Machine-learning estimates for possibly hypothetical materials:

formula & space group & theory & reflectance (650 nm) [%] \\
\hline
TiMn2Si6 & P6/mmm, no. 191 & ML-DFT-r2SCAN & 51.9 \\
La2W7 & R-3m, no. 166 & ML-DFT-r2SCAN & 60.5 \\
Sr2Pt3AuBi4 & P-4m2, no. 115 & ML-r²SCAN+rVV10 & 52.4 \\
Y9Hf2Mg2SiN11 & R-3m, no. 166 & ML-DFT-r2SCAN & 49.3 \\
Sr3Zn2Si2 & C2/m, no. 12 & ML-DFT-r2SCAN & 43.9 \\
Zr4Zn3Mo2Au6 & P4/mmm, no. 123 & ML-DFT-r2SCAN & 55.7 \\
TiNb5C6 & C2/m, no. 12 & ML-DFT-r2SCAN & 44.1 \\
BaLa2Ti3O9 & P-3m1, no. 164 & ML-r²SCAN+U & 6.6 \\
LaGaSb & P63mc, no. 186 & ML-r²SCAN+rVV10 & 46.1 \\
Mg2AlZn & I23, no. 197 & ML-DFT-r2SCAN & 84.1 \\
Nb3Mn & P4/mmm, no. 123 & ML-DFT-r2SCAN & 64.3 \\
YbRh & Pm-3m, no. 221 & ML-DFT-r2SCAN & 60.5 \\
Sr3Rh2 & I41/a, no. 88 & ML-DFT-r2SCAN & 47.7 \\
YHg3Ni2 & Cmcm, no. 63 & ML-DFT-r2SCAN & 57.0 \\
La4Cu3SiNi7 & C2/m, no. 12 & ML-DFT-r2SCAN & 57.8 \\
LuRhSn & P-62m, no. 189 & ML-DFT-r2SCAN & 43.2 \\
IrCdBi & F-43m, no. 216 & ML-r²SCAN+rVV10 & 53.4 \\
Pt3Ga2 & Fdd2 & ML-DFT-r2SCAN & 56.9 \\
NiH2 & Fm-3m & ML-DFT-r2SCAN & 57.6 \\
Rh7Si & Fm-3m, no. 225 & ML-DFT-r2SCAN & 77.5 \\
Ru2Pd2Ni & P-3m1, no. 164 & ML-DFT-r2SCAN & 75.8 \\
TiWCr2 & Fm-3m & ML-DFT-r2SCAN & 53.0 \\
Sr2NiAl3 & Pmm2 & ML-DFT-r2SCAN & 60.6 \\
La2Pd4AuSb3 & P-4m2, no. 115 & ML-DFT-r2SCAN & 47.4 \\
Ti2InCa2 & I23, no. 197 & ML-DFT-r2SCAN & 54.7 \\
La3Pd7Si2 & I-4m2, no. 119 & ML-DFT-r2SCAN & 52.2 \\
La2Au4In5 & Immm, no. 71 & ML-DFT-r2SCAN & 65.9 \\
HfIrAl & P-62m, no. 189 & ML-DFT-r2SCAN & 46.4 \\
Pt7InAs2 & I4/mmm, no. 139 & ML-DFT-r2SCAN & 60.8 \\
La3Zn6FeGe4 & I4/m, no. 87 & ML-DFT-r2SCAN & 53.4 \\
Hf4PdPtP2 & Pm, no. 6 & ML-DFT-r2SCAN & 46.7 \\
NbTaCP & P-6m2, no. 187 & ML-DFT-r2SCAN & 52.5 \\